Estimates, from a fitted model

Each compound, then its ML-estimated specific electrical resistance [μΩ·cm]
ScGe2Co2 28
Cr₀.₄Fe₁.₆As 360
Co1 Ge5 Pd4 37
rhombohedral Cd2 Rh3 S2 (R-3m, no. 166) 68
tetragonal Ge2 Rh2 Sm1 (I4/mmm, no. 139) 51
orthorhombic Cu₀.₇₅Zn₀.₂₅S (Pmmn, no. 59) 58
Al3 Ta5 69
chromium diarsenide 160
Re₀.₈₅B₀.₁₅ 48
Ir1 Sm2 Sn3 130
hexagonal Eu₂Ga₃Ir₀.₉Pt₀.₁ (P6₃/mmc, no. 194) 150
Fe1 S2 Ta1 330
Mo5Sb0.2As3.8 110
Na0.475K0.475Ni1.86Se2 240
monoclinic Co6 In11 Si6 (P2₁/c, no. 14) 68
Ba2 O9 Re3 100
Nd1 Pd1 Si1 170
Ba21 C12 Fe8 P7 250
C2 Y3 100
C4 Nb1 Sc4 69
Pt0.864Rh0.216In 28
Cu4 Er1 Sn1 31
Ir₀.₈Ta₀.₂ 17
B6 Nd1 Pt6 66
Au3 Zr4 64
B2 Mn1 Os3 72
TbNi₀.₇₄Sb₀.₀₁₉Bi₁.₈₈₁ 69
O1 Ru2 Ti4 150
Al3 Au4 Ni2 Tb2 48
hexagonal Cu9 Eu2 Mg3 Sb7 (P-6, no. 174) 76
Nb₀.₉₃Zr₀.₀₇FeAs 230
B1 Sr1 55